the SnTe₂ bilayer was studied in ML-r2SCAN+rVV10 (remark: this method failed a lab check), where its work of separation equals 0.323 J/m². Zr₂Ni₂Sr (Cmmm) was studied in ML-DFT-r2SCAN, where its resistivity at 300 K equals 36.2 μΩ cm. the Fe₃Si–Si(100) interface, with interfacial La was studied in ML-r2SCAN with HSE06 band edges (remark: this method failed a lab check), where its electron barrier equals 0.32 eV. Ba₅Ho₈Zn₄O₂₁ (I4/m) was studied in ML-DFT-r2SCAN (remark: 4f levels left out), where its predicted band gap equals 3.86 eV. hexagonal AuSn(101̄0)/hcp Er(101̄0), lattice match 3 was studied in ML-r2SCAN+rVV10 (remark: this method failed a lab check), where its work of separation equals 2.89 J/m². LaY₃Se₆ (P2₁/m) was studied in ML-DFT-r2SCAN, where its mean lattice thermal conductivity with one isotope of each element at 300 K by the Boltzmann equation in r2SCAN equals 2.41 W/(m K). Within ML-r2SCAN+rVV10, tetragonal Ba₂OTe(001)/monoclinic Cu₂SiS₃(010) (remark: this method failed a lab check) is found to have a work of separation of 0.40 J/m². Within ML-DFT-r2SCAN, TiOs on GaN(000-1) is found to have an interface energy of 2.05 J/m². H in an interstitial position (Hᵢ) in Sr₂SnO₄ (I4/mmm) (growth conditions most conducive to defect formation) was studied in ML-r2SCAN with HSE06 band edges (remark: further charges may be stable), where its formation energy with Fermi level in mid gap equals 0.48 eV. S₀.₆₉Mg₀.₁₈Te₀.₀₇Sn₀.₀₆ glass was studied in ML-r2SCAN+rVV10 (remark: a learned potential made the glass), where its density equals 2.97 g/cm³. Interstitial Y in YGa2N3 (P-3m1) was studied in ML-r2SCAN with HSE06 band edges (remark: further charges may be stable), where its transition level above valence band (+1/0) equals 2.20 eV. Phosphorus dissolved at low concentration in Zr (P6₃/mmc) was studied in ML-DFT-r2SCAN, where its heat of solution from its element equals -1.48 eV.